Estimated by a model fitted to DFT

Calculations on FePt(101) with a PtSi(011) overlayer with ML-predicted r²SCAN+rVV10 yield an ideal work of separation of 2.92 J m-2.
With ML-predicted r²SCAN+rVV10, we obtain for R-3m NiBr2(0001) on R-3m Sb2Te3(0001) an ideal work of separation of 0.23 J m-2.
With ML-predicted r²SCAN+rVV10, we obtain for hexagonal BN(0001) with a PbF₄(001) overlayer an ideal work of separation of 0.45 J m-2.
With ML-predicted r²SCAN+rVV10, we obtain for As(0001) with a DyH₂(111) overlayer an ideal work of separation of 1.33 J m-2.
With ML-predicted r²SCAN+rVV10, we obtain for F-43m AlSb(110) on I-42d CuGaSe2(110) an ideal work of separation of 0.62 J m-2.
With ML-predicted r²SCAN+rVV10, we obtain for Im-3m W(100) on Fm-3m GeTe(100) (remark: this method failed a lab check: work of separation) an ideal work of separation of 3.5 J m-2.
With ML-predicted r²SCAN+rVV10, we obtain for BiO₂(100) with a CaO(100) overlayer an ideal work of separation of 0.54 J m-2.
With ML-predicted r²SCAN+rVV10, we obtain for the NbC(001)/CoAl(110) interface (remark: this method has passed no lab check, and failed one on pairs that react) an ideal work of separation of 2.67 J m-2.
With ML-predicted r²SCAN+rVV10, we obtain for Fm-3m Ag(110) on Pnma YF3(010) (remark: this method failed a lab check: work of separation) an ideal work of separation of 0.42 J m-2.
With ML-predicted r²SCAN+rVV10, we obtain for AlF₃(101̄1) with a TeO₃(0001) overlayer an ideal work of separation of 1.27 J m-2.
Calculations on Fd-3m SrPd2(100) on Pnma Ir2Si(100) with ML-predicted r²SCAN+rVV10 yield an ideal work of separation of 2.99 J m-2.
Calculations on CaSO₄(010) with a Sr₃SiO(010) overlayer with ML-predicted r²SCAN+rVV10 yield an ideal work of separation of 0.94 J m-2.
With ML-predicted r²SCAN+rVV10, we obtain for ScAlN₂(010) [wurtzite (10-10)] with a Na₃P(101̄0) overlayer an ideal work of separation of 1.18 J m-2.
Calculations on LuNbO₄(110) with a Zr₅Te₄(110) overlayer with ML-predicted r²SCAN+rVV10 (remark: this method failed a lab check: work of separation) yield an ideal work of separation of 0.84 J m-2.
With ML-predicted r²SCAN+rVV10, we obtain for Sr₃V₂O₈(011̄2) with a tetragonal MoO₂(101) overlayer (remark: this method failed a lab check: work of separation) an ideal work of separation of 1.16 J m-2.
Calculations on P213 RuGe(110) on Fd-3m Lu2Ti2O7(110) with ML-predicted r²SCAN+rVV10 yield an ideal work of separation of 0.97 J m-2.